Neural-network predictions (not first-principles results).

ML-r2SCAN+rVV10 with HSE06 band edges gives the LiH (100)/cubic ZnS (110) heterojunction a valence band offset ΔEv (positive if lower in ZnS) of -0.15 eV. an ML model of a dielectric-dependent hybrid with spin–orbit coupling gives PbZrO3/LaScO3 on SrTiO3(001) (remark: this method failed a lab check) a valence band offset ΔEv (positive if lower in LaScO₃) of 0.85 eV. ML-r2SCAN+U and HSE06 gives Mn₃(SeO₃)₃·H₂O (#2) a low-frequency dielectric constant of 7.7. ML-r2SCAN+rVV10 with HSE06 band edges predicts that Fm-3m ZrO2(110) on Cmcm CaPtO3(001) has a valence band offset ΔEv (positive if lower in CaPtO₃) of -0.67 eV. ML-RPBE predicts that a (331) slab of Nb₂LiS₄ (#227) has an OH adsorption energy (RPBE) of -0.68 eV. ML-DFT-PBEsol predicts that Mn₂AlP (#160) has a rigidity modulus of 93 GPa. ML-DFT-r2SCAN gives LaRh2 on Si(111) a γ_int of -1.14 J/m2. ML-r2SCAN+rVV10 with HSE06 band edges predicts that an Al₃Sc (111)/Sr-terminated orthorhombic perovskite-type SrZrO₃ (101) stack has an n-type Schottky barrier of 1.03 eV.